{"compound": "BYO3", "space_group": "P63/mmc", "method": "ML-r2SCAN+U and HSE06", "static εr": 11.0}
{"compound": "Sn-terminated SrSnO3(010) with an Y(0001) overlayer", "method": "ML-r2SCAN+rVV10", "remark": "this method failed a lab check", "W_sep [J m-2]": 4.51}
{"compound": "S in Cu at 700 K", "method": "ML-r2SCAN", "free energy of solute segregation to grain boundaries [eV]": -0.96}
{"compound": "O12Sc2W3", "space_group": "No. 60", "system": "point defect F_{O}", "method": "ML-HSE06", "remark": "further charges may be stable", "transition level ε(1-/0) measured from the VBM [eV]": 5.42}
{"compound": "Sc4InZnGa2", "space_group": "R-3m", "method": "ML-r2SCAN", "K0 [GPa]": 81}
{"compound": "Al6Mg4O12S", "space_group": "No. 217", "system": "temp. 300 K", "method": "ML-r2SCAN+U", "lattice thermal conductivity without isotope scattering [W/m-K]": 19.2}
{"compound": "LaY2Mg4Te8", "space_group": "P-43m", "method": "ML-HSE06", "predicted bandgap energy [eV]": 0.00}
{"compound": "ordered SrCu2Sb1.5As0.5", "space_group": "No. 115", "system": "point defect V_{Sr}[0], strontium chemical potential at its upper limit", "method": "ML-r2SCAN", "defect formation energy [eV]": 3.69}
{"compound": "DyRbTe3Zn", "space_group": "No. 58", "method": "ML-r2SCAN+rVV10", "remark": "4f levels left out", "predicted bandgap energy [eV]": 1.66}
{"compound": "FeIn2O12V3", "space_group": "No. 12", "method": "ML-r2SCAN+U, with HSE06's ε∞", "static εr": 17.1}
{"compound": "CdSe4Tl2Zr", "space_group": "No. 121", "system": "point defect Pb_{Tl}", "method": "ML-r2SCAN with HSE06 band edges", "remark": "further charges may be stable", "transition level ε(0/1+) measured from the VBM [eV]": 1.72}
{"compound": "CaMgSi", "space_group": "Pnma", "system": "(210) surface", "method": "ML-PBEsol", "work function φ [eV]": 3.54}
{"compound": "a-Sb9Te33Se58 (at.%)", "method": "an ML model of a learned potential", "ρ_mass [g/cm³]": 5.03}
{"compound": "Ge(111) covered by VSb2", "method": "ML-r2SCAN with HSE06 band edges", "remark": "this method failed a lab check", "Schottky barrier Φn [eV]": 0.67}
{"compound": "Ba2In5P5", "space_group": "No. 62", "system": "point defect S_{P}", "method": "ML-HSE06", "remark": "further charges may be stable", "transition level ε(0/1+) measured from the VBM [eV]": 0.83}
{"compound": "AgBaGaSn2(105) slab", "space_group": "No. 119", "method": "ML-r2SCAN", "work function φ [eV]": 3.55}
{"compound": "NbRh on SiGe(110)", "method": "ML-r2SCAN", "interface energy [J m-2]": -0.10}
{"compound": "a-ZnO0.655N0.23", "method": "ML-r2SCAN+rVV10", "remark": "a learned potential made the glass", "energy of formation [eV per atom]": -1.12}
{"compound": "Ca2LaSc(001) slab", "space_group": "No. 99", "method": "ML-r2SCAN", "surface energy [J m-2]": 0.53}
{"compound": "amorphous As50Mg33Ta17 oxide", "method": "ML-r2SCAN", "remark": "a learned potential made the glass", "predicted band gap Eg including band-tail states [eV]": 3.59}
{"compound": "amorphous Sb38As6Se56", "method": "ML-r2SCAN+rVV10", "remark": "a learned potential made the glass", "mass density ρm [g/cm³]": 5.18}
{"compound": "SnS2 monolayer/Ti2CCl2 interface", "method": "ML-r2SCAN+rVV10", "unrelaxed work of adhesion [J m-2]": 0.23}
{"compound": "ZrNi on AlAs(110)", "method": "ML-r2SCAN", "interface energy [J m-2]": 0.27}
{"compound": "Ag5Ra2Te6Y", "space_group": "No. 12", "system": "point defect V_{Ra}[0], radium chemical potential at its upper limit", "method": "ML-r2SCAN", "defect formation energy [eV]": 4.86}